formula  functional  remark  result
glassy Si0.85Al0.15O0.25N1.12  ML-r2SCAN+rVV10  a learned potential made the glass  Young's modulus 228 GPa
β-Al1.25Ga0.75O3/β-Al0.5Ga1.5O3 on β-In0.25Ga1.75O3(010)  an ML model of a dielectric-dependent hybrid + SOC  this method failed a lab check  hole barrier from the first layer into the second -0.14 eV
amorphous SiO2/HfO2 with an oxide layer of 50% Gd and 50% In  ML-r2SCAN  a learned potential made the glass; this method failed a lab check; the HfO2 is largely crystalline  threshold shift -0.289 V
Se in Cu at 900 K  ML-r2SCAN  -  free energy of segregation to grain boundaries -0.78 eV